CeCl6Mo (space group P-6) was studied in ML-r²SCAN+rVV10 shifted to the HSE06 gap, where its n(0) equals 1.87.

CuIr3Mn2 (space group P4/mmm) was studied in ML-r2SCAN meta-GGA, where its degree of spin polarization of the current equals 15 %.

Ag3F8Mo (space group P4/mnc) was studied in ML-r2SCAN meta-GGA, where its Young's modulus of elasticity equals 23.4 GPa.

Within ML-r²SCAN+rVV10, Bi2Br3I6Sb3 (space group P-1) is found to have an incompressibility K of 12 GPa.